Formula, Space group, System, Functional, Remark, Result
scheelite-type lutetium arsenate(112), -, -, ML-r2SCAN+rVV10, -, ionization potential 7.43 eV
amorphous Hf₀.₇Ga₀.₃O₁.₃₅N₀.₃₄ in contact with GaN, -, -, ML-r2SCAN with hybrid band edges, a learned potential made the glass; this method failed a lab check, conduction-edge offset (barrier for electrons) 1.29 eV
As₁₅Ge₂₂Sb₂₂Se₄₁ glass, -, -, ML-r²SCAN, a learned potential made the glass, dielectric constant κ (static) 19.5
"SiZrBOxNy glass (Si:Zr:B = 65:19:16, O:N = 87:13)", -, -, ML-r2SCAN+rVV10, a learned potential made the glass, energy of formation from the elements -2.73 eV atom⁻¹
SrZr0.75Sn0.25O3/Sr0.5Pb0.5ZrO3 on Sr0.5Ca0.5ZrO3(001), -, -, an ML model of a dielectric-dependent hybrid + spin-orbit coupling, this method failed a lab check, VBM of SrZr₀.₇₅Sn₀.₂₅O₃ relative to Sr₀.₅Pb₀.₅ZrO₃ -1.42 eV
β-magnesium antimonide(111), -, from the bulk band edges, ML-r²SCAN, -, ionization potential 4.48 eV
SrNbO₃, Pm-3m, -, ML-GGA-PBEsol, -, resistivity ρ at 300 K 10.2 μΩ cm
ZrZn₂ deposited on AlGaAs₂ (110), -, -, ML-r²SCAN, -, interfacial energy γ 0.40 J/m2
BaLaPdAu, Cm, -, ML-r²SCAN, -, predicted band-gap energy 0.00 eV
RaLuLaTiO6, F-43m, -, ML-PBE0, -, predicted band-gap energy 5.24 eV
Rh (001)/TiAl-terminated Ti₃AlN (001) (antiperovskite type) stack, -, -, ML-r2SCAN+rVV10, this method failed a lab check, work of interfacial separation per unit area 5.43 J/m2
Er₄PdTe₃(010), Cmmm, -, ML-GGA-PBEsol, -, WF 3.34 eV